These calculated values have been blurred a little, so none is exact

| compound | space group | case | theory | remark | result |
|---|---|---|---|---|---|
| 4H-SiC | P63mc | oxygen-hydrogen pair (O_i–H_i) | approximate HSE06 hybrid DFT | - | pairing energy for H_i^{1-} + O_i^{0} -> (H_i–O_i)^{1-} (positive = bound) 0.58 eV |
| Ge-I | - | vacancy-gallium pair (VGe–GaGe) | approximate HSE06 hybrid DFT | - | (2-/1-) thermodynamic transition level above the valence band edge 0.43 eV |
| wurtzite ZnO | P63mc | Cu on Zn's site next to Li on Zn's site | approximate HSE06 hybrid DFT | - | (1-/0) thermodynamic transition level above the valence band edge 1.03 eV |
| cubic Y2O3 | - | zirconium-zirconium pair (ZrY–ZrY) | approximate HSE06 hybrid DFT | - | (2-/1-) thermodynamic transition level below the conduction band edge -0.08 eV |
| wurtzite GaN | P63mc | Ge on Ga's site next to P on N's site | approximate HSE06 hybrid DFT | - | pairing energy for neutral defects (positive = bound) 0.59 eV |
| TiO2 | P42/mnm | Cl migration by the vacancy mechanism, rutile, on O's site, paired with a vacancy of O, charge +3 | approximate HSE06 hybrid DFT | - | energy barrier for three-dimensional migration 2.13 eV |
| bixbyite In2O3 | Ia-3 | vacancy-gallium pair (VO–GaIn) | approximate HSE06 hybrid DFT | - | pairing energy for Ga_In^{0} + Vac_O^{2+} -> (Ga_In–Vac_O)^{2+} (positive = bound) 0.4 eV |
| HfZrO4 | Pc | Ga on Hf's site next to Si on Hf's site, an ordered alloy | approximate HSE06 hybrid DFT | the host may rearrange around Ga_Hf–Si_Hf(+1) | (0/1+) thermodynamic transition level above the valence band edge -0.03 eV |